Properties predicted by machine learning (not calculations):

[ML-r2SCAN+rVV10 with HSE06 band edges] MoS₂ (R3m, #160), fluorine on the sulfur site (remark: further charges may be stable): ε(0/−) − Ev = 1.3 eV
[ML-r2SCAN] Ag₅BiGa₃S₃Se₇Y (P1, #1) (remark: without LO-TO splitting): highest-frequency Γ mode without LO–TO splitting = 331 cm⁻¹
[ML-r2SCAN+rVV10] (101)-oriented Cu₂PbTe₃ surface (P-1, #2): surface energy = 0.3 J/m²
[ML-HSE06] P₂₄S₇Sb₇ (P-1, #2): predicted band gap Eg = 0.1 eV
[ML-r2SCAN+U and HSE06] CuMg₂S₈Ta₂ (C2/c, #15): static dielectric constant κ = 16
[ML-r2SCAN] CuMg₃Sc₄ (Im-3m, #229): unscreened plasma frequency = 3.5 eV
[ML-r2SCAN] (10-1)-oriented Al₃InO₆ surface (Pc, #7): surface energy = 1.6 J/m²
[ML-r2SCAN] MgSi₃Y₄ (I4/mcm, #140): unscreened plasma frequency = 1.9 eV
[ML-r2SCAN] Ag₃B₂Ru₄ (P4/mmm, #123): unscreened plasma frequency = 4.2 eV
[ML-r2SCAN+rVV10] Zn (0001) on a B-terminated VB₂ (0001) substrate (remark: this method failed a lab check): ideal work of separation = 1.8 J/m²
[ML-HSE06 + SOC] Ge/InGaAs (In content 68.75%) heterojunction grown on Si₀.₅Ge₀.₅(110) (remark: this method failed a lab check): valence-band edge of Ge above that of In₀.₆₈₇₅Ga₀.₃₁₂₅As = 0.3 eV
[ML-r2SCAN] (130)-oriented Ga₁₅HO₂₁Sc₉ surface (Cmcm, #63): surface energy = 0.8 J/m²
[ML-r2SCAN+rVV10 with HSE06 band edges] TaC (100)/MoSSe monolayer (Se side down) junction (remark: this method failed a lab check): Schottky barrier to the conduction band = 0.4 eV
[ML-r2SCAN] (10-10)-oriented stage-1 C₆Li surface: workfunction = 3.3 eV
[ML-r2SCAN with hybrid band edges] Si covered by amorphous Zr₀.₈Ta₀.₂O₂.₁ (remark: a learned potential made the glass; this method failed a lab check): electron barrier height = 1.0 eV
[ML-r2SCAN] Ta14CuSe2 (R-3), neutral Se vacancy, Se-rich: formation energy E_f = 3.3 eV
[ML-r2SCAN] Ca6InSn2HS10 (Pmn21): static dielectric constant κ = 19
[ML-r2SCAN+rVV10] SrSiC (C2/m), (111) surface: ionisation energy = 3.3 eV
[ML-r2SCAN] Al₂MoO₉Sr₃ (P-3m1, #164): effective mass of electrons = 1.7 m_e
[ML-r2SCAN] Bi₂CuO₆Sn (R3, #146): hole effective mass = 5 m_e
[ML-r2SCAN+rVV10 with HSE06 band edges] Ga₂MnSe₄ (P-42m, #111), nitrogen on the selenium site, in the growth that favours it most (remark: further charges may be stable): defect formation energy E^f for a mid-gap Fermi level = 2.2 eV
[ML-r2SCAN with HSE06 band edges] O₆Sn₃Sr (Cmmm, #65), strontium-site vacancy, in the growth that favours it most (remark: further charges may be stable): defect formation energy E^f for a mid-gap Fermi level = 1.2 eV
[ML-r2SCAN] Pd6AuBi (P-6m2): K0 = 160 GPa
[ML-r2SCAN] amorphous Ge₂₉Se₇₁ (at.%) (remark: a learned potential made the glass): static relative permittivity εr = 8